Values estimated by a neural network for known or invented materials.

When Na3Mg3Sb2As (space group #189) is calculated with ML-r2SCAN+rVV10 shifted to the HSE06 gap, the refractive index at 589 nm is 3.47.

When C5H8FNO2 (space group #19) is calculated with ML-r2SCAN+rVV10 shifted to the HSE06 gap, the refractive index at long wavelengths is 1.570.

When PbSiS3 (space group #62) is calculated with ML-r2SCAN+rVV10, the vibrational free energy (600 K) is -135 meV/atom.

We ran ML-r2SCAN+rVV10 on Zr5SnP2 (space group I4/mcm) and found that its mean sound speed is 3.81 km/s.

We ran ML-DFT-r2SCAN on Zr3TiSn2C2 (space group #156) and found that its states at the Fermi level is 0.416 per eV per atom.

When Li2SnGeI3Br3 (space group P21/m) is calculated with ML-DD-r2SCANH with spin-orbit coupling, the excess of the least direct gap over the band gap by DD-r2SCANH is 0.059 eV.

We ran ML-r2SCAN+rVV10 and r2SCAN on CsGa(NH2)4 (space group #85) and found that its total infrared intensity is 3890 km/mol.

We ran ML-r2SCAN+U shifted to the HSE06 gap on Be2Mn3O8 (space group R-3m) and found that its refractive index at long wavelengths is 2.35.